Predictions of a model fitted to DFT for known or invented materials (not simulated directly)

ML-HSE06 predicts that rhombohedral AgRb3S2 [No. 167] has a predicted least direct gap of 3.25 eV.
ML-HSE06 gives tetragonal Tm2TeAuO7 [No. 82] (remark: 4f levels left out) a predicted least direct gap of 2.04 eV.
ML-r2SCAN+rVV10 gives cubic Tl2TeI6 [No. 225] a predicted least direct gap of 1.65 eV.
ML-r2SCAN gives monoclinic Mg4NdO10B3 [No. 8] (remark: 4f levels left out) a predicted least direct gap of 5.33 eV.
ML-HSE06 gives GeRhBS4 [P21] a predicted least direct gap of 2.10 eV.
ML-HSE06 predicts that Sr6Ca2As2Te5 [R-3m] has a predicted least direct gap of 2.21 eV.
ML-r2SCAN+rVV10 gives monoclinic N12O6Cl4 [No. 15] a predicted least direct gap of 2.40 eV.
ML-r2SCAN+U gives monoclinic MnNi3Mg3O8 [No. 12] a predicted least direct gap of 2.28 eV.